{"compound": "a-Si19.4Mg9.9Ge7.3O63.4", "method": "ML-r2SCAN+rVV10", "remark": "a learned potential made the glass", "mass density (ρ) [g/cm^3]": 2.9}
{"compound": "a-Al11.8Zr11.1Te8Nb3.8O65.3", "method": "ML-r2SCAN+rVV10", "remark": "a learned potential made the glass", "mass density (ρ) [g/cm^3]": 4.7}
{"compound": "a-Si22.1Al7.1Li4.5B3.7O62.6", "method": "ML-r2SCAN+rVV10", "remark": "a learned potential made the glass", "mass density (ρ) [g/cm^3]": 2.3}
{"compound": "amorphous C41La30Al29 oxynitride with 31% N", "method": "ML-r2SCAN+rVV10", "remark": "a learned potential made the glass", "mass density (ρ) [g/cm^3]": 4.6}
{"compound": "amorphous Si73Ta27 oxynitride with 9% N", "method": "ML-r2SCAN+rVV10", "remark": "a learned potential made the glass", "mass density (ρ) [g/cm^3]": 3.9}
{"compound": "a-InGeSeS (atomic ratio In:Ge:Se:S = 14:35:47:4)", "method": "ML-r2SCAN+rVV10", "remark": "a learned potential made the glass", "mass density (ρ) [g/cm^3]": 5.0}
{"compound": "amorphous Ga16Te80Se4", "method": "ML-r2SCAN+rVV10", "remark": "a learned potential made the glass", "mass density (ρ) [g/cm^3]": 5.5}
{"compound": "glassy AlYGeOxNy (Al:Y:Ge = 41:37:22, O:N = 57:43)", "method": "ML-r2SCAN+rVV10", "remark": "a learned potential made the glass", "mass density (ρ) [g/cm^3]": 4.4}
{"compound": "amorphous Si60Ca28Ge12 oxide", "method": "ML-r2SCAN+rVV10", "remark": "a learned potential made the glass", "mass density (ρ) [g/cm^3]": 2.8}
{"compound": "amorphous Ga31As57Bi12", "method": "ML-r2SCAN+rVV10", "remark": "a learned potential made the glass", "mass density (ρ) [g/cm^3]": 5.7}
{"compound": "a-Ti28.4Nb4.2O67.4", "method": "ML-r2SCAN+rVV10", "remark": "a learned potential made the glass", "mass density (ρ) [g/cm^3]": 4.1}
{"compound": "a-Si30.6Ge2Zn1O66.3", "method": "ML-r2SCAN+rVV10", "remark": "a learned potential made the glass", "mass density (ρ) [g/cm^3]": 2.4}